* non-crystalline 75.8HfO2-24.2B2O3 (mol%): ML-r2SCAN meta-GGA (remark: a learned potential made the glass) static dielectric constant ε0 12.9
* amorphous S12Te88: ML-r2SCAN meta-GGA (remark: a learned potential made the glass) static dielectric constant ε0 37.3